Machine-learning estimates, not calculations

molybdenite (MoS$_2$) (P6$_3$/mmc), pair made of beryllium at the molybdenum position and phosphorus at the molybdenum position | surrogate DFT-HSE06 | binding energy E$_b$ (isolated defects minus complex) for Fermi energy at the conduction band edge: -0.69 eV
diamond cubic Si (Fd-3m), pair made of a substitutional germanium dopant and a substitutional palladium dopant | ML-estimated DFT-HSE06 | binding energy E$_b$ (isolated defects minus complex) for Fermi energy at mid-gap: 0.1 eV
4H-SiC, pair made of chlorine at the carbon position and indium at the carbon position | ML-predicted DFT-HSE06 (remark: shallow levels aren't counted) | (0/−) charge transition level above the VBM: 2.86 eV
zincblende GaP, pair made of oxygen at the phosphorus position and rhenium at the gallium position | ML-DFT-HSE06 | binding energy E$_b$ (isolated defects minus complex) for (O$_{\mathrm{P}}$–Re$_{\mathrm{Ga}}$) (q = -1) formed from O$_{\mathrm{P}}$ (q = -1) + Re$_{\mathrm{Ga}}$ (q = 0): 0.89 eV
zincblende Si$_{0.5}$Ge$_{0.5}$, pair made of rhenium at the germanium position and scandium at the germanium position, compositionally ordered alloy | surrogate DFT-HSE06 | binding energy E$_b$ (isolated defects minus complex) for (Re$_{\mathrm{Ge}}$–Sc$_{\mathrm{Ge}}$) (q = +2) formed from Re$_{\mathrm{Ge}}$ (q = +3) + Sc$_{\mathrm{Ge}}$ (q = -1): 0.88 eV
monoclinic Ga$_2$O$_3$, pair made of germanium at the gallium position and an interstitial cobalt atom | estimated DFT-HSE06 | binding energy E$_b$ (isolated defects minus complex) for Fermi energy at mid-gap: -0.93 eV
HfO$_2$ (Pca2$_1$), pair made of indium at the hafnium position and magnesium at the hafnium position | ML-estimated DFT-HSE06 (remark: shallow levels aren't counted) | (−/3−) charge transition level below the CBM: 4.52 eV
rutile TiO2 (P42/mnm), C on Ti's site next to Y on Ti's site | ML-DFT-HSE06 | binding energy E$_b$ (isolated defects minus complex) for Fermi energy at mid-gap: 0.44 eV
zincblende AlAs (F-43m), rhenium diffusing interstitially, q = 0 | ML-estimated DFT-r2SCAN | migration barrier: 1.36 eV
2H-WSe2 (P63/mmc), Al on W's site next to Hf on W's site | estimated DFT-HSE06 (remark: shallow levels aren't counted) | (3−/4−) charge transition level above the VBM: 1.44 eV
alpha-quartz GeO$_2$, pair made of scandium at the germanium position and a vacant oxygen site | estimated DFT-HSE06 (remark: shallow levels aren't counted) | (2+/+) charge transition level above the VBM: 0.68 eV
alpha-Al2O3 (R-3c), Si on Al's site next to Sr on Al's site | ML-predicted DFT-HSE06 (remark: shallow levels aren't counted) | (+/0) charge transition level above the VBM: 0.85 eV